Q: What does ML-r2SCAN+rVV10 give for Pr2O3(0001) [P-3m1] grown on HfGeTe4(010) [Cmc2_1] (remark: this method failed a lab check)?
A: The work of separation is 0.29 J/m².

Task: estimate the ML-r2SCAN+rVV10 result for Ga(111) [Cmce] grown on Zr5Te4(100) [I4/m], lattice match 3 (remark: this method failed a lab check).
Answer: work of separation 0.97 J/m²

Task: estimate the ML-r2SCAN+rVV10 result for P4/mmm TiAlN2(001) [rock salt (100)] on I-42d CuBSe2(101) (remark: this method failed a lab check).
Answer: work of separation 1.54 J/m²

Task: estimate the ML-r2SCAN+rVV10 result for Nb3Si2(110) [P4/mbm] grown on CoAl2O4(110) [Fd-3m] (remark: this method failed a lab check).
Answer: work of separation 2.20 J/m²